Estimates, from a fitted model

# ML-estimated thermal conductivity λ [W m⁻¹ K⁻¹]; ML-estimated polycrystalline bulk modulus [GPa]; ML-estimated Debye characteristic temperature [K]
Sm2Pb2O7 (Fd-3m) 1.86 160 380
Na2H4SO6 1.31 30 390
Ga0.98Bi0.02 33.6 59 280
Mn(DyTe2)2 1.36 43 180
Gd2.31Fe5Pb0.69O12 2.95 160 440
AsB2N 78 190 790
Cs3VSe4 0.61 15 120
AuK2Si 1.32 19 170
CrNb3Br6 1.28 35 200
PrSbSe2O 1.44 59 210
Sb2Te3SO2F12 0.66 16 170
CuIrSeO (P4/nmm) 3.54 120 210
OsGe2 (osmium digermanide) 6.1 190 380
Cd2Si 7.4 63 270
Sr3Yb2Cl2O5 2.77 76 330
Sc2Ti2O7 (Fd-3m) 2.80 210 670
CdAg2SnS4 0.97 51 200
Cu3NbS3.73Se0.27 3.28 44 290
SiTe5Ti2 1.14 34 190
O7Sc2Zr2 2.49 180 640
CrC3O3 6.2 32 370
Ta2Ba2O7 1.75 110 350
In3Co2Ag9Sb4O21 2.05 130 310
TiAlGe 20.8 110 480